Rough figures, taken from calculations and perturbed at random.

Our approximate HSE06 estimate of the association energy for neutral pair from neutral constituents (energy cost of separating the pair) for F on S's site next to O on S's site in 2H-MoS2 (P63/mmc) is about 0.20 eV.
The approximate HSE06 prediction for the association energy for neutral pair from neutral constituents (energy cost of separating the pair) of the (Ge_In + Al_In) complex in bixbyite In2O3 is about 0.09 eV.
Based on approximate HSE06, the association energy for neutral pair from neutral constituents (energy cost of separating the pair) for the (H_i + Nb_Hf) complex in baddeleyite-type HfO2 is estimated at 1.9 eV.
As for the (B_Ge + B_Ge) complex in zinc blende SiGe (alloy in an ordered configuration), the association energy for neutral pair from neutral constituents (energy cost of separating the pair) with approximate HSE06 comes out at -0.6 eV.
Going by approximate HSE06, the association energy for neutral pair from neutral constituents (energy cost of separating the pair) for B on Al's site next to Ca on Al's site in wurtzite AlN (P63mc) should be about 0.65 eV.
The association energy for neutral pair from neutral constituents (energy cost of separating the pair) obtained with approximate HSE06 for the (Si_Ga + Sc_Ga) complex in wurtzite GaN is about -0.07 eV.
In approximate HSE06, the association energy for neutral pair from neutral constituents (energy cost of separating the pair) associated with the (F_O + F_O) complex in zircon-type ZrSiO4 (remark: F_O–F_O(0) has rearranged away from the named sites; the host may rearrange around F_O–F_O(0)) is about 1.73 eV.
The value we adopt for the approximate HSE06 association energy for neutral pair from neutral constituents (energy cost of separating the pair) of the (Sb_Ge + Al_Ge) complex in diamond-cubic Ge is 0.53 eV.
Modelling Al on Zr's site next to Ti on Hf's site in HfZrO4 (Pc, an ordered alloy) with approximate HSE06, one finds that the association energy for neutral pair from neutral constituents (energy cost of separating the pair) is about 0.5 eV.
We consider the (Hf_Al + Hf_Al) complex in theta-Al2O3, for which the approximate HSE06 association energy for neutral pair from neutral constituents (energy cost of separating the pair) is 0.97 eV.
At the approximate HSE06 level, the association energy for neutral pair from neutral constituents (energy cost of separating the pair) for Mg on Hf's site next to a vacancy of O in monoclinic HfO2 (P21/c) is about 6.4 eV.
Evaluating the association energy for neutral pair from neutral constituents (energy cost of separating the pair) for the (Hf_Y + Ca_Y) complex in C-type Y2O3 with approximate HSE06 gives 4.59 eV.
For reference, the approximate HSE06 association energy for neutral pair from neutral constituents (energy cost of separating the pair) for the (O_i + Zr_Y) complex in cubic Y2O3 (Ia-3) is about 3.0 eV.
System: Mg on Si's site next to P on Si's site in 4H-SiC (P63mc); functional: approximate HSE06; association energy for neutral pair from neutral constituents (energy cost of separating the pair): 3.09 eV.
